Estimates for ideal, clean interfaces

With ML-r²SCAN+rVV10, we obtain for a fluorite thorium dioxide (111)/rhombohedral sodium lutetium sulfide (0001) junction a work of separation per unit area of 0.44 J m⁻². Calculations on a trigonal calcium metaantimonate (112̄0)/orthorhombic dicalcium germanide (100) junction with ML-r²SCAN+rVV10 yield a work of separation per unit area of 2.14 J m⁻². With ML-r²SCAN+rVV10, we obtain for a silicon carbide (100) (F4̄3m)/cubic silicon(100) junction a work of separation per unit area of 4.2 J m⁻². Calculations on I4/mmm VNi3(112) on I4/mmm NbPd3(112) with ML-r²SCAN+rVV10 yield a work of separation per unit area of 4.37 J m⁻². With ML-r²SCAN+rVV10, we obtain for a fluorite-type nickel disilicide (110)/tetragonal Hf₂Ge(112) junction a work of separation per unit area of 3.2 J m⁻². With ML-r²SCAN+rVV10, we obtain for a cubic actinium dihydride (110)/tetragonal Zr₃Te(101) junction a work of separation per unit area of 1.58 J m⁻². Calculations on an orthorhombic yttrium fluoride (010)/sulvanite-type copper vanadium selenide (110) junction with ML-r²SCAN+rVV10 yield a work of separation per unit area of 0.43 J m⁻². With ML-r²SCAN+rVV10, we obtain for Im-3m Fe(100) on P63mc MgTe(10-10) (remark: this method failed a lab check: work of separation) a work of separation per unit area of 1.19 J m⁻². With ML-r²SCAN+rVV10, we obtain for beryllium(0001) bonded to S-terminated Ti₂SC(0001) (remark: this method has passed no lab check, and failed one on pairs that react) an interface separation energy of 1.5 J m⁻². With ML-r²SCAN+rVV10, we obtain for an AlB2-type yttrium disilicide (101̄1)/α-GaGeTe(0001) junction (remark: this method failed a lab check: work of separation) a work of separation per unit area of 0.31 J m⁻². Calculations on an orthorhombic hafnium monosilicide (110)/cubic thorium mononitride (100) junction with ML-r²SCAN+rVV10 yield a work of separation per unit area of 1.84 J m⁻². Calculations on platinum(111) bonded to vanadium monoboride (101) with ML-r²SCAN+rVV10 (remark: this method has passed no lab check, and failed one on pairs that react) yield an interface separation energy of 4.55 J m⁻². With ML-r²SCAN+rVV10, we obtain for an orthorhombic ruthenium diboride (110)/AlB2-type yttrium disilicide (101̄0) junction a work of separation per unit area of 2.4 J m⁻². With ML-r²SCAN+rVV10, we obtain for a hexagonal SrPd₅(0001)/cubic HfW₂(111) junction a work of separation per unit area of 5.78 J m⁻². Calculations on I4/mcm Hf2Ge(112) on Pm-3m VRh3(110) with ML-r²SCAN+rVV10 yield a work of separation per unit area of 4.8 J m⁻². Calculations on Zn(0001) on BaO-ended BaSnO3(001) (cubic perovskite structure) with ML-r²SCAN+rVV10 (remark: this method failed a lab check: a work of adhesion's change between two substrates) yield an interface separation energy of 0.86 J m⁻².